Estimates for ideal, clean interfaces

## P212121 As2O5(100)/Pm-3m CsPbBr3(100)
estimated r2SCAN+rVV10 results
work of separation: 0.9 J/m²

## I-42d CuPN2(110)/Pnma CuSbS2(001)
estimated r2SCAN+rVV10 results
work of separation: 1 J/m²

## R3m NiS(02-21)/Im-3m Na(110)
estimated r2SCAN+rVV10 results
work of separation: 1.8 J/m²

## Li(110) on an Al2SiO5(101) substrate
estimated r2SCAN+rVV10 results
remark: this method failed a lab check: a work of adhesion's change between two substrates
work of separation: 1.6 J/m²

## P63/mmc SrAgP(0001)/R-3m Bi2Te2S(0001)
estimated r2SCAN+rVV10 results
work of separation: 0.9 J/m²

## P4mm BaTiO3(110)/F-43m YNiSb(110)
estimated r2SCAN+rVV10 results
work of separation: 1.7 J/m²

## I41/a SrZnF4(001)/F-43m BeSe(100)
estimated r2SCAN+rVV10 results
work of separation: 1.7 J/m²

## Pm-3m ScRh3(100)/Pnma SrNbO3(100)
estimated r2SCAN+rVV10 results
work of separation: 3.3 J/m²

## Pm-3n Mo3Ga(100) on Pnma Sr3GeO(010)
estimated r2SCAN+rVV10 results
remark: this method failed a lab check: work of separation
work of separation: 2 J/m²

## Fm-3m TiN(100)/R-3m NaInSe2(01-12)
estimated r2SCAN+rVV10 results
remark: this method failed a lab check: work of separation
work of separation: 0.5 J/m²

## Li(110) on a W-ended W2B(001) substrate
estimated r2SCAN+rVV10 results
remark: this method has passed no lab check, and failed one on pairs that react
work of separation: 2.5 J/m²

## I4/mmm Y2BiO2(001) on Fm-3m SnF3(100)
estimated r2SCAN+rVV10 results
remark: this method failed a lab check: work of separation
work of separation: 3.4 J/m²

## P63/mmc Mg(0001) on R-3m TlBiTe2(0001)
estimated r2SCAN+rVV10 results
remark: this method failed a lab check: work of separation
work of separation: 0.4 J/m²

## CuZn(110) on ZnGa2O4(001) (spinel structure)
estimated r2SCAN+rVV10 results
remark: this method failed a lab check: a work of adhesion's change between two substrates
work of separation: 1.1 J/m²

## Fm-3m Ca(100) on Im-3m Li(110)
estimated r2SCAN+rVV10 results
work of separation: 0.9 J/m²

## Cmcm ZrTe5(010) on R-3m Sr2NBr(0001)
estimated r2SCAN+rVV10 results
remark: this method failed a lab check: work of separation
work of separation: 0.4 J/m²